{"compound": "orthorhombic scandium oxyhydroxide", "space_group": "Pmn21, No. 31", "system": "T = 300 K", "method": "ML-r2SCAN+U", "median mean free path of heat-carrying phonons [nm]": 24.6}
{"compound": "tetragonal Y16SrBa7S28O4", "space_group": "P-4m2, No. 115", "method": "ML-r2SCAN+SOC", "hole-band spin splitting [meV]": 0.00}
{"compound": "tetragonal GaPt5Hf", "space_group": "P4/mmm, No. 123", "method": "ML-r2SCAN", "interband imaginary permittivity ε″ at 1.25 eV": 14.8}
{"compound": "tetragonal Mn4HfK2As3", "space_group": "P-4m2, No. 115", "method": "ML-r2SCAN", "atomic volume [Å3/atom]": 22.4}
{"compound": "triclinic Ag3In2Cd3Cr2Tl3Br24", "space_group": "P-1, No. 2", "method": "ML-r2SCAN+U+rVV10", "magnetisation μ0M [T]": 0.054}
{"compound": "monoclinic C13H19ClO4", "space_group": "P21, No. 4", "method": "ML-r2SCAN+rVV10", "effective hole mass for density of states calculations [m₀]": 11.7}
{"compound": "monoclinic La4Hf2Ca", "space_group": "C2/c, No. 15", "method": "ML-r2SCAN", "R at λ = 450 nm [%]": 62.1}
{"compound": "orthorhombic BiScHgO4", "space_group": "Imma, No. 74", "method": "ML-HSE06", "predicted Eg (direct) [eV]": 2.36}